ML estimates for materials that may not exist:

With ML-r2SCAN+rVV10, we obtain for HgCsI3 in C2/c, monoclinic a cohesive energy including spin-orbit coupling of 1.95 eV per atom.